Output of a DFT surrogate for known or invented materials (not first-principles results).

Calculations on the (11-20) face of mu-Ta6Fe7 with ML-r2SCAN+rVV10 yield a work function of 4.26 eV.

With ML-DFT (PBEsol), we obtain for the (11-22) face of intermetallic Ta3Ti2Au3 [P6_3/mcm, no. 193] a work function of 4.28 eV.